Rough figures, taken from calculations and perturbed at random

{"compound": "h-BN", "system": "C_B-H_i pair", "method": "approximate HSE06", "fixed-charge binding energy for C_B(+1) + H_i(-1) → C_B–H_i(0) [eV]": 2.61}
{"compound": "TiO2", "space_group": "P42/mnm", "system": "interstitial He atom with charge 0, rutile", "method": "approximate HSE06", "long-range migration barrier (along [0 0 1]) [eV]": 0.22}
{"compound": "monoclinic HfO2", "system": "nearest-neighbour configuration of In substituting for Hf and substitutional Nb on the Hf site", "method": "approximate HSE06", "0/-1 charge-state transition energy above the VBM [eV]": 3.86}
{"compound": "HfZrO4", "space_group": "Pc", "system": "vacancy on the O site next to a V_Zr vacancy, an ordered alloy", "method": "approximate HSE06", "remark": "v_O–v_Zr(-6) may not be converged; v_Zr can rearrange into a lower defect", "binding energy at E_F = the conduction band's bottom [eV]": -0.6}
{"compound": "θ-Al2O3", "system": "vacant Al site as a nearest neighbour of a single N atom replacing O", "method": "approximate HSE06", "remark": "N_O–v_Al can rearrange into a lower defect", "ε(0/-2) referenced to the valence band edge [eV]": 3.07}
{"compound": "monoclinic ZrO2", "space_group": "P21/c", "system": "substitutional N on the O site paired with substitutional Hf on the Zr site at nearest-neighbour distance", "method": "approximate HSE06", "remark": "Hf_Zr–N_O(+5) may not be converged", "charge-conserving binding energy for Hf_Zr(0) + N_O(+5) → Hf_Zr–N_O(+5) [eV]": 0.02}
{"compound": "rhombohedral LaAlO3", "system": "nearest-neighbour configuration of an interstitial H atom and a vacancy left by a missing Al atom", "method": "approximate HSE06", "remark": "the host may rearrange around v_Al–H_i(+2); the host may rearrange around v_Al(+1)", "pair binding energy (v_Al(+1) + H_i(+1) → v_Al–H_i(+2)) [eV]": 1.97}
{"compound": "GaN", "system": "mobile interstitial Ni with charge +2, wurtzite, unpaired electrons: 2", "method": "approximate r2SCAN", "kinetic barrier to long-range diffusion (within the (0 0 1) plane) [eV]": 1.59}
{"compound": "alpha-quartz SiO2", "system": "substitutional Sn on the Si site next to Zr at a site normally held by Si", "method": "approximate HSE06", "stabilization energy of the pair in Sn_Si(0) + Zr_Si(0) + h⁺ → Sn_Si–Zr_Si(+1) [eV]": 0.28}
{"compound": "β-Ga2O3", "space_group": "C2/m", "system": "nearest-neighbor pair of the Ga vacancy and Zn in place of one Ga atom", "method": "approximate HSE06", "remark": "Zn_Ga–v_Ga(+1) can rearrange into a lower defect; the host may rearrange around Zn_Ga–v_Ga(+1); Zn_Ga–v_Ga can rearrange into a lower defect", "thermodynamic +1/0 level above the valence band [eV]": 1.45}
{"compound": "zinc-blende InP", "system": "nearest-neighbor pair of a H_i interstitial and Si substituting for In", "method": "approximate HSE06", "binding energy (positive if they attract) (Si_In(+1) + H_i(-1) → Si_In–H_i(0)) [eV]": 0.46}
{"compound": "Si", "system": "Se_Si-V_Si pair in charge state +1, diamond-cubic, unpaired electrons: 1", "method": "approximate HSE06", "remark": "The lowest form's or the saddle's largest moves, in the smaller cell and then in HSE06, add up to over 0.8 Å, so HSE06's value is less sure", "migration barrier (in all three dimensions) [eV]": 2.09}
{"compound": "zinc-blende GaAs", "space_group": "F-43m", "system": "Se on As's site next to Si on Ga's site", "method": "approximate HSE06", "energy of the +2/0 transition above the valence band top [eV]": 0.92}
{"compound": "A-La2O3", "system": "N on O's site next to Y on La's site", "method": "approximate HSE06", "remark": "the host may rearrange around N_O–Y_La(+5); N_O–Y_La(+5) may not be converged; the host may rearrange around N_O–Y_La(+4)", "distance of the +5/+4 level below the conduction band [eV]": 3.49}
{"compound": "rock-salt MgO", "system": "single Na atom replacing Mg in the first coordination shell of B on the Mg sublattice", "method": "approximate HSE06", "binding energy with pair and constituents neutral [eV]": 7.1}
{"compound": "CuAu-I ordered InGaAs2", "space_group": "P-4m2", "system": "V_As defect with one Sn atom in place of a host In atom as its nearest neighbour, an ordered alloy", "method": "approximate HSE06", "energy gain upon Sn_In(+1) + v_As(+1) → Sn_In–v_As(+2) [eV]": 0.1}